Estimated by a model fitted to DFT

Q: What does ML-estimated HSE06 give for Sc on Si's site next to interstitial Li in α-quartz SiO2 (P3221)?
A: The pairing energy (Fermi energy at mid-gap, isolated defects minus complex) is 1.39 eV.

Task: estimate the ML-predicted HSE06 result for In-site Si neighboring In-site Mo in cubic In<sub>2</sub>O<sub>3</sub>.
Answer: pairing energy ((Mo<sub>In</sub>–Si<sub>In</sub>)[2+] from Mo<sub>In</sub>[+] + Si<sub>In</sub>[+], isolated defects minus complex) -0.07 eV

Task: estimate the ML-estimated HSE06 result for Hf-site Li neighboring Hf-site B in monoclinic HfO<sub>2</sub> (P2<sub>1</sub>/c).
Answer: pairing energy ((B<sub>Hf</sub>–Li<sub>Hf</sub>)[0] from B<sub>Hf</sub>[0] + Li<sub>Hf</sub>[0], isolated defects minus complex) 1.5 eV

Q: What does estimated HSE06 give for Ti<sub>i</sub> migration in 4H-SiC (charge state 0)?
A: The migration barrier is 2.67 eV.

Task: estimate the ML-estimated HSE06 result for As on Zr's site next to Ta on Hf's site in HfZrO4 (Pc) (an ordered alloy).
Answer: pairing energy ((As<sub>Zr</sub>–Ta<sub>Hf</sub>)[2-] from As<sub>Zr</sub>[3-] + Ta<sub>Hf</sub>[+], isolated defects minus complex) 0.74 eV

Task: estimate the surrogate HSE06 result for Al-site Sc neighboring O-site F in α-Al<sub>2</sub>O<sub>3</sub> (R-3c) (remark: shallow levels aren't counted).
Answer: (-/3-) transition level below the conduction band 0.52 eV

Task: estimate the ML-predicted HSE06 result for Va<sub>Ga</sub>-mediated Sb<sub>Ga</sub> diffusion in β-Ga<sub>2</sub>O<sub>3</sub> (charge state -1).
Answer: migration barrier 3.1 eV

Q: What does ML-r2SCAN give for Ge<sub>i</sub> migration in diamond-cubic Si (charge state +1)?
A: The migration barrier is 0.7 eV.

Task: estimate the estimated HSE06 result for La on Cu's site next to W on Cu's site in Cu2O (Pn-3m).
Answer: pairing energy (neutral defects, isolated defects minus complex) 0.55 eV

Task: estimate the surrogate HSE06 result for O on Ge's site next to a vacancy of Ge in zinc-blende SiGe (F-43m) (an ordered alloy).
Answer: pairing energy ((O<sub>Ge</sub>–Va<sub>Ge</sub>)[2-] from O<sub>Ge</sub>[0] + Va<sub>Ge</sub>[2-], isolated defects minus complex) 1.52 eV

Task: estimate the ML-predicted HSE06 result for In on B's site next to Mg on B's site in h-BN (P63/mmc).
Answer: pairing energy (Fermi energy at the valence band edge, isolated defects minus complex) 1.01 eV

Task: estimate the ML-estimated HSE06 result for the Cl interstitial neighboring Si-site Hf in sinoite (Si<sub>2</sub>N<sub>2</sub>O) (remark: shallow levels aren't counted).
Answer: (0/-) acceptor level below the conduction band 4.06 eV

Q: What does ML-predicted HSE06 give for Zr-site Ba neighboring Zr-site Al in monoclinic ZrO<sub>2</sub> (P2<sub>1</sub>/c)?
A: The pairing energy ((Al<sub>Zr</sub>–Ba<sub>Zr</sub>)[-] from Al<sub>Zr</sub>[-] + Ba<sub>Zr</sub>[0], isolated defects minus complex) is 1.89 eV.

Q: What does ML-HSE06 give for a Ga interstitial neighboring a vacant N site in wurtzite GaN?
A: The pairing energy ((Va<sub>N</sub>–Ga<sub>i</sub>)[+] from Va<sub>N</sub>[0] + Ga<sub>i</sub>[+], isolated defects minus complex) is 2.79 eV.

Q: What does ML-HSE06 give for the H interstitial neighboring the H interstitial in α-quartz GeO<sub>2</sub> (P3<sub>1</sub>21) (remark: shallow levels aren't counted)?
A: The (2+/0) transition level above the valence band is 3.14 eV.

Task: estimate the ML-HSE06 result for Ga-site Li neighboring As-site C in zinc-blende GaAs (F-43m) (remark: shallow levels aren't counted).
Answer: (2-/3-) triple acceptor level above the valence band 0.85 eV